Wherever a method is named below, the value is a machine-learned estimate of what it would give, not a calculation or measurement. Some random noise has been added.

For germanium-site carbon next to silicon-site copper in zinc blende SiGe (#216, alloy in an ordered configuration), we find the surrogate HSE06 binding energy of the complex (neutral pair from neutral constituents, energy cost of separating the pair) to be 0.6 eV.
For a single Cr interstitial placed at the RhSi-on-Ge(100) interface (remark: an idealized interface), we find the surrogate r²SCAN interfacial segregation energy (energy at the preferred interface site, taking the semiconductor interior as zero) to be -2.3 eV.
With the surrogate HSE06 functional, the E_bind for neutral pair from neutral constituents (positive if bound) for Sr on a lattice site paired with Cl on a lattice site in Ge works out to 2.74 eV.
System: an interstitial Cr atom trapped by the Te2V complex in α-germanium; functional: surrogate HSE06; interstitial trapping energy (energy before capture minus energy after, neutral charge states throughout): about 1.9 eV.
In the case of a single O interstitial located at the Si(111)/TiAl boundary (remark: an idealized interface), the solute segregation energy (energy with the dopant at its preferred interface site less that with it in the semiconductor) from surrogate r²SCAN is -0.55 eV.
With the surrogate HSE06 functional, the E_b for neutral defects (isolated defects minus complex) for the Hfᵢ–Pd_Ge pair in zinc-blende Si₀.₅Ge₀.₅ (long-range-ordered alloy) works out to 2.1 eV.
What does surrogate r²SCAN give for the segregation energy (final minus initial energy as the dopant leaves the semiconductor interior for the best interface site) of a single As atom replacing Si at the Si(100) face beneath a layer of Hf5Ge3 (remark: an idealized interface)? -1.01 eV.
The table lists the surrogate HSE06 overall binding energy for a vacancy whose nearest neighbours include three Al and one Bi in diamond cubic Si (Fd-3m) (remark: all defects neutral) as 5.5 eV.
The surrogate r2SCAN+rVV10 functional places the relaxed film-substrate work of separation for K(110) bonded to FeB-structured TiSi(001) with O at 2.8 atoms per nm² in between (remark: this method has passed no lab check, and failed one on pairs that react) at 0.93 J/m2.
[surrogate r²SCAN] The dopant segregation energy for an extra Cl atom between lattice sites placed at the Ta2C-on-Ge(111) interface (remark: an idealized interface) is -2.4 eV.
The best-site segregation energy that surrogate r²SCAN assigns to the N_Si substitutional defect at the interface of Si3Ge(001) with an overlayer of a-Y2Zr2O7 (remark: an idealized interface; a learned potential made the glass) is -1.7 eV.
The entry for the Al(111)/V-terminated aluminium diboride-structured VB2(0001) boundary decorated with 3.2 atoms/nm² of Mn (remark: not checked against measurements) records the surrogate r²SCAN relaxed separation work (lower of the values for leaving the impurity on the film or on the substrate) as 4.1 J/m2.
When Fe at the Ge position neighboring As at the O position in quartz-type GeO2 is treated with surrogate HSE06, the binding energy Eb (neutral pair from neutral constituents, positive = bound) is about 1.8 eV.
Modelling a complex of fluorine on the oxygen site and a scandium interstitial defect in α-SnO (P4/nmm, tetragonal) with surrogate HSE06, one finds that the binding energy for neutral pair from neutral constituents (energy cost of separating the pair) is about 0.38 eV.
Result for an extra Mo atom between lattice sites at an interface site in the a-ZrO1.71N0.19/SiGe3(001) stack (remark: an idealized interface; a learned potential made the glass), surrogate r²SCAN level, interfacial segregation energy: -0.88 eV.
Note on Bi on S's site next to interstitial Pd in zinc-blende ZnS (F-43m): pairing energy (neutral pair from neutral constituents, isolated defects minus complex) with surrogate HSE06 is about 2.7 eV.
